# Neural-network predictions for known or invented materials (not first-principles results)

According to ML-r²SCAN+SOC, Sr3BN3 (P4/mmm) has a k-linear conduction-band spin-splitting coefficient of 0.0000 eV Å.